# Approximate values from a learned model for possibly hypothetical materials (not simulated directly)

amorphous Nd₀.₇Zr₀.₃SN₀.₄₃/Ge interface
functional: ML-r2SCAN with hybrid band edges
remark: a learned potential made the glass; this method failed a lab check; 4f levels left out
electron barrier: 1.4 eV

tetragonal NiSnTe₂ (P4/mmm)
functional: ML-r2SCAN+rVV10
bulk modulus: 69 GPa

monoclinic Ag₂ZnSiO₄ (Pc)
functional: ML-HSE06
static dielectric constant: 9

tetragonal K₂DyNb₂O₇Cl (P4/mmm)
functional: ML-HSE06
electronic permittivity: 3.6